These calculated values have been blurred a little, so none is exact

formula  symmetry  system  functional  remark  result
alpha-quartz SiO2  P3221  C on O's site next to N on O's site  approximate DFT-HSE06  C_O–N_O(-1) has rearranged away from the named sites; C_O–N_O(-1) may not be converged; C_O–N_O(-3) may not be converged  ε(−/3−) − E_v 6.53 eV
sinoite (Si2N2O)  -  N on the O site  approximate DFT-HSE06  -  ε(+/0) − E_v 0.54 eV
4H-SiC  -  F-on-C substitution neighboring an As-on-Si substitution  approximate DFT-HSE06  -  ε(2+/+) − E_v 2 eV
Si  -  interstitial Si neighboring a substitutional In atom  approximate DFT-HSE06  -  ε(+/0) − E_v 1.42 eV
InP  -  Mg-on-In substitution neighboring a Cd-on-In substitution  approximate DFT-HSE06  the host may rearrange around Cd_In–Mg_In(0)  ε(0/−) − E_v -0.82 eV
beta-Ga2O3  -  Li-on-Ga substitution neighboring an Al-on-Ga substitution  approximate DFT-HSE06  -  ε(0/−) − E_v 1.33 eV
HfO2  Pca2_1  Si-on-Hf substitution neighboring an Al-on-Hf substitution  approximate DFT-HSE06  -  ε(0/−) − E_v 1.18 eV
GaAs  -  Te-on-As substitution neighboring a Se-on-As substitution  approximate DFT-HSE06  the host may rearrange around Se_As–Te_As(0); at or just beyond a band edge in HSE06  ε(2+/0) − E_v 1.37 eV
diamond (C)  -  interstitial C  approximate DFT-HSE06  -  ε(+/0) − E_v 0.73 eV
GaP  -  Ga monovacancy neighboring a S-on-P substitution  approximate DFT-HSE06  -  ε(0/−) − E_v 0.99 eV
rhombohedral LaAlO3  R-3c  F on O's site next to a vacancy of Al  approximate DFT-HSE06  the host may rearrange around F_O–v_Al(+2); the host may rearrange around F_O–v_Al(+1)  ε(2+/+) − E_v 0.19 eV
AlN  -  Hf-on-Al substitution neighboring a Ca-on-Al substitution  approximate DFT-HSE06  -  ε(2+/+) − E_v -0.41 eV